Surrogate-model predictions for materials that may not exist.

We ran ML-r2SCAN on V4Ga2AsP [Pmm2] and found that its wavelength of the dip in R(λ) is 457 nm.
When ScRuCuAl [Pmmm] is calculated with ML-r2SCAN, the interband part of Im ε(ω) at a photon energy of 1.25 eV is 19.1.
When F6 Mo1 Ni1 [R-3] is calculated with ML-r2SCAN+U, the energy difference from the first conduction band to the next with the same spin is 1.81 eV.
We ran ML-r2SCAN on amorphous Co0.77Nb0.11Si0.12 alloy (remark: a learned potential made the glass) and found that its average coordination number Z is 12.5.
When Na1 Se2 Tb1 [R-3m] is calculated with ML-HSE06, the birefringence magnitude is 0.281.
We ran ML-r2SCAN on Al1 Ga1 Ir1 Nb1 [Pmmm] and found that its reflectance at the dip is 45.0 %.
We ran ML-HSEsol on ScNbO4 [Cmm2] and found that its volume per atom is 11.7 Å3/atom.
When a-Ge0.07Sb0.07Te0.7Se0.16 is calculated with ML-r2SCAN+rVV10 (remark: a learned potential made the glass), the average bond length is 2.740 Å.
When Ce1 Ge1 In1 S4 [P-1] is calculated with ML-r2SCAN+rVV10, the energy difference from the first conduction band to the next with the same spin is 0.02 eV.
When Ca9 Ge10 Ni7 O42 Sr2 [I41/amd] is calculated with ML-HSE06, the below-gap reflectance is 0.133.
We ran ML-r2SCAN+rVV10 on Mg6 Pd1 Se5 [C2/m] and found that its C13 is 39 GPa.
We ran ML-HSE06 on In1 Na1 Te4 Zn2 [Pmn21] and found that its predicted band gap with SOC is 1.75 eV.
When Ba2CaAl6O12 [R-3c] (at 300 K) is calculated with ML-r2SCAN, the lattice thermal conductivity including grain-boundary scattering (100 nm grains) is 2.39 W/mK.
When As1 Bi2 Pt3 [Cmcm] is calculated with ML-r2SCAN, the energy width ΔE of the hyperbolic window is 0.000 eV.
When Co6Bi4O15 [Cmc21] is calculated with ML-r2SCAN+U, the conduction-band density-of-states effective mass is 8.1 m0.
We ran ML-r2SCAN+rVV10 on Rh2 Se5 Si1 [Pnnm] and found that its density is 6.26 g/cm3.